Machine-learning estimates for materials that may not exist.

Calculations on a vacancy on the Ti sublattice in Ca2TiO3F2 (P4/nmm, #129) with ML-r2SCAN with HSE06 band edges (remark: further charges may be stable) yield a donor ionization energy (+/0) of 3.4 eV.

With ML-r2SCAN+rVV10 with HSE06 band edges, we obtain for Al on Zn's site in CdZnSe2 (Pmn21) (remark: further charges may be stable) a donor ionization energy (+/0) of 0.0 eV.

With ML-HSE, we obtain for a Te-on-N substitution in CrN2 (P63/mmc, #194) (remark: further charges may be stable) a donor ionization energy (+/0) of 0.2 eV.

Calculations on a Se antisite on the Zn site in ordered Hg0.5Zn0.5Se (P-4m2, #115) with ML-r2SCAN with HSE06 band edges (remark: further charges may be stable) yield a donor ionization energy (+/0) of 0.6 eV.